Calculated results with some random noise added

The oxygen vacancy paired with the oxygen vacancy in monoclinic HfO2 (space group P21/c) was studied in approximate HSE06, where its pair binding energy (v_O(+1) + v_O(+2) → v_O–v_O(+3)) equals -0.01 eV.